Surrogate-model predictions

With ML-r2SCAN+rVV10, we obtain for Pb (110) on BeS (110) (remark: this method failed a lab check: work of separation) a work of separation of 0.41 J m⁻².
With ML-r2SCAN+rVV10, we obtain for Ta₃B₂ (111) on MgSiAs₂ (110) (remark: this method failed a lab check: work of separation) a work of separation of 2.76 J m⁻².
With ML-r2SCAN+rVV10, we obtain for Ga₃PO₇ (11-20) on PbTe (100) a work of separation of 1.51 J m⁻².
With ML-r2SCAN+rVV10, we obtain for Ru₇B₃ (10-10) on AcCl₃ (10-10) (remark: this method failed a lab check: work of separation) a work of separation of 0.99 J m⁻².
With ML-r2SCAN+rVV10, we obtain for Fm-3m ThN(100) on Pm-3m TiTc(110) a work of separation of 2.56 J m⁻².
Calculations on MgPd (111) on V₃B₄ (110) with ML-r2SCAN+rVV10 yield a work of separation of 3.06 J m⁻².
With ML-r2SCAN+rVV10, we obtain for R-3c LaCuO3(01-12) on P-3m1 TiTe2(0001) a work of separation of 0.57 J m⁻².
With ML-r2SCAN+rVV10, we obtain for Ti₃Al (10-10) on Sr₂Ru₃O₁₀ (10-1) a work of separation of 6.73 J m⁻².
Calculations on cubic GeTe (100) on KBr (100) with ML-r2SCAN+rVV10 yield a work of separation of 0.19 J m⁻².
With ML-r2SCAN+rVV10, we obtain for Pm-3m KZnF3(100) on R-3m CuAlO2(01-12) a work of separation of 1.56 J m⁻².
With ML-r2SCAN+rVV10, we obtain for PdCoO₂ (01-15) on Ta₂Ni (110) a work of separation of 4.82 J m⁻².
Calculations on Pm-3m YZn(110) on P-3m1 Nd2O3(01-11) with ML-r2SCAN+rVV10 (remark: this method failed a lab check: work of separation) yield a work of separation of 1.47 J m⁻².
With ML-r2SCAN+rVV10, we obtain for NiGe (001) on Ti₂GaN (0001) a work of separation of 3.98 J m⁻².
With ML-r2SCAN+rVV10, we obtain for a Pt (001)/Ti₅Si₃ (10−10) stack (remark: this method has passed no lab check, and failed one on pairs that react) a work of separation of 5.48 J m⁻².
With ML-r2SCAN+rVV10, we obtain for LiPd (10-11) on Al₄C₃ (0001) (remark: this method failed a lab check: work of separation) a work of separation of 1.57 J m⁻².
With ML-r2SCAN+rVV10, we obtain for a Be (0001)/LaInO₃ (100) stack (remark: this method failed a lab check: a work of adhesion's change between two substrates) a work of separation of 1.93 J m⁻².